Estimates for ideal, clean interfaces

[estimated r2SCAN+rVV10] Pm-3m RuAl(100) on P4/nmm LaCuOSe(100) (remark: this method failed a lab check: work of separation): interfacial work of separation = 2.4 J/m^2
[estimated r2SCAN+rVV10] Zr3AlN (010) on a BaI2 (001) substrate (remark: this method failed a lab check: work of separation): interfacial work of separation = 1 J/m^2
[estimated r2SCAN+rVV10] CuZn(110) on NaCl(001) (rock salt structure) (remark: this method failed a lab check: a work of adhesion's change between two substrates): interfacial work of separation = 0.4 J/m^2
[estimated r2SCAN+rVV10] Ti2GaN (0001) on a GeSe (100) substrate (remark: this method failed a lab check: work of separation): interfacial work of separation = 2.8 J/m^2
[estimated r2SCAN+rVV10] FeSi (110) on a TaRuSb (110) substrate: interfacial work of separation = 4.4 J/m^2
[estimated r2SCAN+rVV10] GaSb (110) on a Mg3Nb6O11 (11-20) substrate: interfacial work of separation = 1.2 J/m^2
[estimated r2SCAN+rVV10] LiCl (001)/TiAl (101) interface (remark: this method failed a lab check: a work of adhesion's change between two substrates): interfacial work of separation = 0.4 J/m^2
[estimated r2SCAN+rVV10] P-3m1 Ti2O(01-11) on Fd-3m YPt2(110): interfacial work of separation = 3.2 J/m^2
[estimated r2SCAN+rVV10] P6/mmm YSi2(10-11) on Fm-3m Rh(100): interfacial work of separation = 4.6 J/m^2
[estimated r2SCAN+rVV10] I4/mmm Ca4As2O(101) on P-3m1 SrMg2As2(0001): interfacial work of separation = 1.1 J/m^2
[estimated r2SCAN+rVV10] Fm-3m PaN(100) on I4/mcm Ta2Ni(110): interfacial work of separation = 3.5 J/m^2
[estimated r2SCAN+rVV10] TiSi2 (010) (Fddd) on a Ta2C (0001) substrate: interfacial work of separation = 4.4 J/m^2